A fitted model's guesses for known or invented materials (not first-principles results)

* Si0.12Sb0.22Te0.52Se0.14 glass: ML-r2SCAN+D3 (remark: a learned potential made the glass) formation energy -0.05 eV/atom
* bilayer AgCSO3F3: ML-r2SCAN+rVV10 (remark: this method failed a lab check) work of separation 0.147 J/m²
* Au(001) on fluorite-structured ThO2(110): ML-r2SCAN+rVV10 with HSE06 band edges electron barrier 4.01 eV
* AgAlS2 in P-3m1: ML-r2SCAN+rVV10, quasi-harmonic to first order mean linear thermal expansion at 300 K by r2SCAN 16.0 10⁻⁶/K
* Pd5B2/diamond(111) interface: ML-r2SCAN with HSE06 band edges (remark: this method failed a lab check) electron barrier 4.26 eV
* Bi1 Cl6 Na1 Tl2 in Pbcn: ML-r2SCAN+rVV10 electron effective mass 0.88 electron masses
* langasite-type La3Ga5ZrO14, (10-10) facet, from the bulk band edges: ML-HSE06 hybrid DFT ionization energy 8.05 eV
* RuSb/SiGe(100) interface: ML-r2SCAN with HSE06 band edges (remark: this method failed a lab check) electron barrier 0.74 eV
* Lu4 O12 Sn3 in P-1, native Sn interstitial: ML-HSE06 hybrid DFT (remark: further charges may be stable) transition level above valence band (0/-1) 4.20 eV
* Al5 Bi1 Ni11 Y2 in R3: ML-r2SCAN meta-GGA predicted band gap 0.00 eV
* Th2BiTe in P4/mmm, (212) surface: ML-r2SCAN+rVV10 work function 3.30 eV
* Eu3 Nb4 P12 Sr9 in Cm: ML-r2SCAN meta-GGA shear modulus 27.7 GPa